Wherever a method is named below, the value is a machine-learned estimate of what it would give, not a calculation or measurement. Some random noise has been added.

The entry for an interstitial Ag atom at the Si(111) face beneath a layer of Ca (remark: an idealized interface) records the ML-predicted r²SCAN minimum segregation energy (interface minus semiconductor interior, at the most favourable site) as -2.77 eV.
For the pairing energy (neutral pair from neutral constituents, positive if bound) for the Zr_W–Ag_W pair in 2H-WSe₂ (P6₃/mmc), the ML-predicted HSE06 value is 0.7 eV.
In ML-predicted r²SCAN, the impurity-modified work of separation associated with a film of Ag(001) on Si-terminated V3Si(111) (A15 type) with N at 1/3 monolayer coverage at the interface (remark: not checked against measurements) is about 1.39 J/m^2.
For the interstitial trapping energy (energy before capture minus energy after, neutral charge states throughout) of interstitial C added to a vacancy with four Al on neighbouring lattice sites in Si, ML-predicted HSE06 yields 4.77 eV.
With exchange and correlation described by ML-predicted r2SCAN+rVV10, the work of separation (relaxed, with the impurity staying on whichever surface gives the lower energy) for Nb(110) on HfO2(210) (polar orthorhombic hafnia structure) with 7.9 atoms/nm² of C trapped beneath the film (remark: this method failed a lab check: a work of adhesion's change between two substrates) is 1.20 J/m^2.
Turning to a defect pair of Ru replacing Al and Br replacing O in alpha-Al2O3, the ML-predicted HSE06 binding energy (neutral pair from neutral constituents, energy released on pairing) amounts to about 1.6 eV.
ML-predicted HSE06 | Pd at a substitutional site adjacent to a Cu interstitial in silicon-I | E_bind for neutral defects (positive means attraction) | 1.99 eV
For a complex of an O vacancy and a B substitutional on Al (VO–BAl) in corundum (alumina), the binding energy of the complex (energy cost of separating the pair) for neutral defects at the ML-predicted HSE06 level of theory is 0.6 eV.
The ML-predicted HSE06 data give the binding energy Eb (neutral defects, isolated defects minus complex) for a pair made of In substituting for Zr and N substituting for O in zircon (ZrSiO₄) as about 0.3 eV.
In this work, the interstitial binding energy (relative to the existing neutral cluster and a distant neutral interstitial, positive if bound) for the Cr_i defect added to a vacancy decorated with three Te on adjacent substitutional sites in diamond cubic silicon at the ML-predicted HSE06 level is 1.2 eV.
Estimated complex binding energy (neutral defects, positive = bound) for interstitial Ta next to interstitial W in zinc-blende InP (F-43m) (ML-predicted HSE06): 1.8 eV.
The work of separation (relaxed, with the impurity staying on whichever surface gives the lower energy) for the Pb(001)/TaN-terminated TaN(11-21) (ε-TaN structure) boundary decorated with an amount of Si equivalent to 3/4 ML (remark: not checked against measurements), according to ML-predicted r²SCAN, is 1.21 J/m^2.
Result for a nearest-neighbor Ta(i)–Zr(i) pair in zinc blende SiGe (F-43m, No. 216, ordered arrangement of the alloy atoms), ML-predicted HSE06 level, binding energy (positive if they attract) (between neutral defects): about 1.3 eV.
Going by ML-predicted r2SCAN+rVV10, the relaxed work of separation (impurity left on the energetically preferred surface) for Be(0001) on MoB2(10-14) (rhombohedral MoB2 type) with O at 5.7 atoms per nm² where the two meet (remark: this method has passed no lab check, and failed one on pairs that react) should be 1.9 J/m^2.
Here the pairing energy (neutral defects, energy released on pairing) for the gold–carbon complex (Au_i–C_i) in molybdenite (molybdenum disulphide) (P63/mmc) is given by ML-predicted HSE06 as -0.2 eV.
Note that the ML-predicted r²SCAN film-substrate work of separation (including relaxation, with the impurity remaining on the surface where it is more stable) for the Tl(0001)/TaSi2(10-11) (C40 type) stack with Mg at an areal density of 12.9 nm^-2 between the layers (remark: not checked against measurements) is 1.0 J/m^2.
For Mg on Si's site next to interstitial Na in diamond cubic Si (Fd-3m), the ML-predicted HSE06 binding energy Eb (neutral defects, positive = bound) is 1.7 eV.
